Estimated by a model fitted to DFT

Crystal; Method; Remark; Result
tetragonal CdAs2(110) covered by tetragonal CaMoO4(101); ML-r²SCAN+rVV10; -; ideal work of separation (W_sep) 0.7 J m-2
CuAu(101) on ReO3(110) (rhenium trioxide structure); ML-r²SCAN+rVV10; this method has passed no lab check, and failed one on pairs that react; separation work 0.6 J m-2